Rough figures, taken from calculations and perturbed at random

At the approximate HSE06 level, niobium on the zirconium site next to substitutional scandium on the zirconium sublattice in monoclinic ZrO2 (P21/c) shows a binding energy of the neutral pair of 3.89 eV. According to approximate r2SCAN, Li on interstitial sites in the +1 charge state in orthorhombic Si2N2O has an energy barrier for diffusion (excluding formation) (along [0 0 1]) of 0.23 eV. At the approximate r2SCAN level, Ti_Zn bound to a nearest-neighbour Zn vacancy in the 0 charge state in ZnO (wurtzite) shows a diffusion barrier (within the (0 0 1) plane) of 1.73 eV. At the approximate r2SCAN level, the +1 state of N_S with a neighbouring V_S in ZnS (zinc-blende) shows a migration energy (in all three dimensions) of 3.27 eV. According to approximate HSE06, substitutional Ba on the Hf sublattice paired with a H interstitial in monoclinic HfO2 (remark: the host may rearrange around Ba_Hf(0)) has a E_B (neutral) of 4.19 eV. At the approximate HSE06 level, a complex of a Sr_Hf substitution and an O vacancy in HfZrO4 (Pc) (an ordered alloy) (remark: the host may rearrange around Sr_Hf–v_O(+2)) shows a ε(+2/0) referenced to the valence band edge of 0.91 eV. At the approximate HSE06 level, N_i [+3] in Sc2O3 (bixbyite) shows a migration energy (in all three dimensions) of 0.45 eV. According to approximate HSE06, the oxygen vacancy beside substitutional nitrogen on the oxygen sublattice in HfSiO4 (I41/amd) has a +3/+2 level below the conduction band minimum of 6.27 eV. According to approximate r2SCAN, hafnium migration by the interstitial mechanism in SiC (P63mc) (4H, charge 0) (remark: The lowest form's or the saddle's largest moves, in the smaller cell and then in HSE06, add up to over 0.8 Å, so HSE06's value is less sure) has a migration barrier (within the (0 0 1) plane) of 1.8 eV. At the approximate HSE06 level, the Al_Si-N_O complex in zircon, ZrSiO4 (remark: Al_Si–N_O(+4) has rearranged away from the named sites) shows a location of ε(+4/+3) above the valence band edge of 1.46 eV. According to approximate HSE06, a vacant O site immediately neighbouring Ca occupying one Ga site in β-Ga2O3 has a transition level for +1/-1 relative to the VBM of 2.91 eV. According to approximate HSE06, Mg at a site normally held by Si immediately neighbouring C at a site normally held by Si in low quartz (SiO2) (remark: C_Si–Mg_Si can rearrange into a lower defect) has a ε(-1/-2) measured down from the conduction band edge of 4.61 eV. At the approximate HSE06 level, the Si-on-Ga substitution directly beside the Zn_Ga substitutional defect in CuAu-I ordered InGaAs2 (P-4m2) (an ordered alloy) shows a binding energy (attraction positive) for Si_Ga(+1) + Zn_Ga(-1) → Si_Ga–Zn_Ga(0) of 0.66 eV. According to approximate HSE06, the Ga_Sb substitutional defect paired with Ga occupying one Sb site at nearest-neighbour distance in cubic GaSb (remark: Ga_Sb(-1) may not be converged) has a pair binding energy at total charge -2 of 0.2 eV. At the approximate HSE06 level, the interstitial Al atom with charge +3 in C (Fd-3m) (diamond-cubic) shows an activation energy for migration (in all three dimensions) of 1.99 eV. At the approximate HSE06 level, the Al vacancy adjacent to F substituting for O in corundum (Al2O3) (remark: F_O–v_Al(+3) can rearrange into a lower defect; the host may rearrange around F_O–v_Al(+3); the host may rearrange around F_O–v_Al(+2)) shows a charge transition level (+3/+2) below the conduction band minimum of 7.42 eV. At the approximate HSE06 level, the C-on-N substitution adjacent to F on the N sublattice in wurtzite GaN (P63mc) shows a charge-neutral pair binding energy of 2.18 eV. At the approximate r2SCAN level, the Ni_Ti–V_Ti complex in TiN (Fm-3m) (rock-salt) shows a kinetic barrier to long-range diffusion (in all three dimensions) of 2.41 eV. At the approximate HSE06 level, the C_N substitutional defect and a vacancy on the Al sublattice side by side in 2H-AlN (remark: C_N–v_Al(-4) may not be converged; C_N–v_Al can rearrange into a lower defect) shows a ε(-3/-4) above the valence band maximum of 5.13 eV. At the approximate HSE06 level, the Sn_In-H_i complex in cubic InP (F-43m) shows a fixed-charge binding energy for Sn_In(+1) + H_i(-1) → Sn_In–H_i(0) of 1.11 eV. According to approximate HSE06, a missing As atom beside Ga replacing an As atom in zinc-blende GaAs (remark: Ga_As–v_As can rearrange into a lower defect) has a +1/0 thermodynamic level below the CBM of 0.61 eV. At the approximate r2SCAN level, vacancy-mediated aluminum diffusion in BN (F-43m) (zinc-blende, on B's site, paired with a vacancy of B, charge -3) shows an energy barrier for diffusion (excluding formation) (in all three dimensions) of 3.14 eV. According to approximate HSE06, the Zn_Cu-Zn_Cu pair in Cu2O (Pn-3m) has a binding energy with pair and constituents neutral of 0.93 eV. According to approximate HSE06, a complex of a vacancy on the indium site and interstitial hydrogen in bixbyite In2O3 (remark: the host may rearrange around v_In–H_i(+2); the host may rearrange around v_In–H_i(+1)) has a thermodynamic +2/+1 level above the valence band of 0.49 eV. At the approximate HSE06 level, the Li_i defect and a single Si vacancy side by side in diamond cubic Si (Fd-3m) (remark: the atom fills the vacancy; the host may rearrange around v_Si(-2)) shows a fixed-charge binding energy for v_Si(-2) + Li_i(+1) + e⁻ → v_Si–Li_i(-2) of 1.68 eV. At the approximate r2SCAN level, Zn_Co bound to a nearest-neighbour Co vacancy in hcp Co shows a migration barrier (within the (0 0 1) plane) of 0.5 eV. At the approximate HSE06 level, Si replacing a Ga atom paired with the In vacancy in InGaZnO4 (P2/m) (an ordered alloy) (remark: Si_Ga–v_In(+2) can rearrange into a lower defect; the host may rearrange around Si_Ga–v_In(+2); a lower state of Si_Ga–v_In(+2) may be missing; Si_Ga–v_In(+1) can rearrange into a lower defect; the host may rearrange around Si_Ga–v_In(+1); Si_Ga–v_In can rearrange into a lower defect) shows a transition level above valence band (+2/+1) of 0.45 eV. At the approximate HSE06 level, Sc on Mg's site next to interstitial H in rock-salt MgO shows a binding energy (positive if they attract) (Sc_Mg(+1) + H_i(-1) → Sc_Mg–H_i(0)) of 1.45 eV. At the approximate HSE06 level, Si on Al's site next to a vacancy of Al in zinc-blende AlAs (F-43m) (remark: Si_Al–v_Al can rearrange into a lower defect) shows a E(+1/0) − E_VBM of -0.02 eV. At the approximate HSE06 level, F substituting for O in the first coordination shell of a vacant O site in bixbyite Y2O3 shows a binding energy at E_F = the conduction band's bottom of 0.02 eV. At the approximate HSE06 level, Al in place of one Ge atom paired with Al substituting for Ge in germanium (remark: Al_Ge–Al_Ge(0) may not be converged) shows a location of ε(0/-1) above the valence band edge of -0.01 eV. According to approximate r2SCAN, interstitial H atoms in charge state +1 in zinc-blende GaP has a diffusion barrier (in all three dimensions) of 0.28 eV.